Neural-network predictions for materials that may not exist

Calculations on a-ZrO₂ covered by Ga₃Y with ML-r2SCAN (remark: a learned potential made the glass; this method failed a lab check) yield a gate electrode EWF of 3.7 eV. Calculations on melt-quenched amorphous Ti₀.₅₉Al₀.₄₁ with ML-r2SCAN (remark: a learned potential made the glass) yield an E_form of -0.2 eV atom⁻¹. With ML-r2SCAN, we obtain for ordered Cu₂SiTe₁.₅Se₀.₅S (space group P1̄, #2) (temperature: 300) a direction-averaged phonon thermal conductivity of the isotopically pure crystal at 300 K from the Boltzmann transport equation with r2SCAN of 2.4 W/mK. Calculations on a-HfO₂ covered by BeSn with ML-r2SCAN (remark: a learned potential made the glass; this method failed a lab check) yield a gate electrode EWF of 3.7 eV. With ML-r2SCAN+rVV10, we obtain for Li₅Se₈ (space group C2/m, #12) a plasma frequency of 2.7 eV. With ML-r2SCAN, quasi-harmonic to first order, we obtain for Co₅VBa₂C₂ (space group P4/mbm, #127) an αV/3 at 300 K (r2SCAN) of 12 10⁻⁶/K. With ML-r2SCAN, we obtain for the NaLa₃SiS₇ (101̄0) surface (space group P6₃, #173) a γ_surf of 0.7 J/m^2. Calculations on Ir(110) deposited on Ta₅N₆(101̄0) with ML-r2SCAN+rVV10 (remark: this method failed a lab check) yield a W_sep of 5.0 J/m^2. With ML-r2SCAN, we obtain for SrCaIr4 (space group F-43m) a plasma frequency of 3.7 eV. With ML-r2SCAN+rVV10, we obtain for C₁₈H₁₀F₂As₂O (space group P1̄, #2) an electron band mass of 5 m_0. Calculations on a Rh atom occupying a Ge lattice site (Rh_Ge) in Ca₂Ge (dicalcium germanide) (space group Pnma, #62) (growth conditions most conducive to defect formation) with ML-r2SCAN with HSE06 band edges (remark: further charges may be stable) yield a midgap formation energy of 1.0 eV. Calculations on Co₁₂LuB₆ (space group R3̄m, #166) with ML-r2SCAN yield a predicted energy band gap of 0.0 eV.